{"formula": "Ag(111) on RuSi(110)", "xc": "ML-r²SCAN+rVV10", "remark": "this method failed a lab check", "W_sep [J m-2]": 2.35}
{"formula": "Al(111) on Zr-terminated Zr2SnC(0001)", "xc": "ML-r²SCAN+rVV10", "remark": "this method failed a lab check", "W_sep [J m-2]": 3.48}
{"formula": "Zn(0001) on Al-ended LiAlO2(101) (γ-LiAlO2 structure)", "xc": "ML-r²SCAN+rVV10", "remark": "this method failed a lab check", "W_sep [J m-2]": 0.85}
{"formula": "La(111) on C49-structured TiSi2(010)", "xc": "ML-r²SCAN+rVV10", "remark": "this method failed a lab check", "W_sep [J m-2]": 2.84}
{"formula": "Pt(001) on K-terminated KMgF3(001)", "xc": "ML-r²SCAN+rVV10", "remark": "this method failed a lab check", "W_sep [J m-2]": 0.40}
{"formula": "Al(111) on CoSi2(111)", "xc": "ML-r²SCAN+rVV10", "remark": "this method failed a lab check", "W_sep [J m-2]": 2.47}
{"formula": "TiAl(101) on SrO(110)", "xc": "ML-r²SCAN+rVV10", "remark": "this method failed a lab check", "W_sep [J m-2]": 1.74}
{"formula": "Bi(0001) on TiN(001)", "xc": "ML-r²SCAN+rVV10", "remark": "this method failed a lab check", "W_sep [J m-2]": 0.70}
{"formula": "Pd(001) on BaSO4(001)", "xc": "ML-r²SCAN+rVV10", "remark": "this method failed a lab check", "W_sep [J m-2]": 0.61}
{"formula": "Y(0001) on Nb2O5(111) (B-type pentoxide structure)", "xc": "ML-r²SCAN+rVV10", "remark": "this method failed a lab check", "W_sep [J m-2]": 3.52}
{"formula": "Mg(0001) on zinc blende-structured SiC(110)", "xc": "ML-r²SCAN+rVV10", "remark": "this method failed a lab check", "W_sep [J m-2]": 2.17}
{"formula": "TiAl(101) on Nb2C(01−12)", "xc": "ML-r²SCAN+rVV10", "remark": "this method failed a lab check", "W_sep [J m-2]": 3.51}
{"formula": "Cu(001) on BaF2(110)", "xc": "ML-r²SCAN+rVV10", "remark": "this method failed a lab check", "W_sep [J m-2]": 0.42}
{"formula": "Bi(0001) on ZnO(11−20)", "xc": "ML-r²SCAN+rVV10", "remark": "this method failed a lab check", "W_sep [J m-2]": 0.55}
{"formula": "Sc(0001) on CaSnO3(001) (orthorhombic perovskite structure)", "xc": "ML-r²SCAN+rVV10", "remark": "this method failed a lab check", "W_sep [J m-2]": 4.64}
{"formula": "Co(0001) on RhSi(110)", "xc": "ML-r²SCAN+rVV10", "remark": "this method failed a lab check", "W_sep [J m-2]": 3.55}